Surrogate-model predictions

estimated HSE06 run on quartz (SiO2) (space group P3221), Mg on the Si sublattice with a single Cr interstitial as its nearest neighbour (remark: shallow levels aren't counted) finished: location of ε(-1/-2) above the valence band edge = 7.19 eV
ML-predicted HSE06 run on monoclinic HfO2, La on Hf's site next to interstitial K (remark: shallow levels aren't counted) finished: 0/-2 ionization level above the VBM = 5.66 eV
ML-predicted HSE06 run on HfZrO4 (space group Pc), substitutional Y on the Zr site and N at a site normally held by O side by side, an ordered alloy (remark: shallow levels aren't counted) finished: transition level for +3/+2 relative to the VBM = 1.31 eV
surrogate HSE06 run on silicon, Ti_Si-F_i complex (remark: shallow levels aren't counted) finished: +1/-1 level, VBM-referenced = 0.82 eV
ML-predicted HSE06 run on wurtzite GaN (space group P63mc), nearest-neighbor pair of a Be atom occupying a Ga site and Ba replacing a Ga atom (remark: shallow levels aren't counted) finished: (-1/-2) level measured from the valence band maximum = 1.87 eV
ML-predicted HSE06 run on m-ZrO2, complex of Li at an interstitial site and the Na-on-Zr substitution at nearest-neighbour separation (remark: shallow levels aren't counted) finished: location of ε(+2/0) above the valence band edge = 0.49 eV
ML-estimated HSE06 run on 4H-SiC (space group P63mc), Al_C substitution paired with Sc substituting for Si (remark: shallow levels aren't counted) finished: ε(+2/+1) referenced to the valence band edge = 0.37 eV